## zinc blende CoC
ML-r2SCAN+rVV10 results
estimated energy band gap: 0.00 eV

## AgPtLa (Cmcm, #63), (010) surface plane
ML-r2SCAN results
work function: 3.87 eV

## ML BiOCl in contact with Rh(110)
ML-r2SCAN+rVV10 with HSE06 band edges results
remark: this method failed a lab check
n-type Schottky barrier: -0.22 eV

## CuPtTiMg (F-43m, #216), (110) surface plane
ML-RPBE results
Ead of N using RPBE: -1.45 eV

## SrOCN (P2_1/m, #11), (10-1) surface plane, from the bulk band edges
ML-r2SCAN+rVV10 results
valence band maximum below the vacuum level: 5.18 eV

## ordered Hf0.5Ti0.5O2 (P2/c, #13), H at an interstitial site
ML-HSE06 results
remark: further charges may be stable
charge-state transition level (+1/0) referenced to the VBM: 3.93 eV

## a-Si–Hf–Zr–O (16.3 at.% Si, 14.3 at.% Hf, 2.7 at.% Zr and 66.7 at.% O)
ML-r2SCAN with HSE06's shift results
remark: a learned potential made the glass; this method failed a lab check
estimated optical band gap Eg from the Tauc plot: 5.82 eV

## Ti6PdSr18Ge2O36 (Fmmm, #69)
ML-HSE06 results
estimated energy band gap: 3.00 eV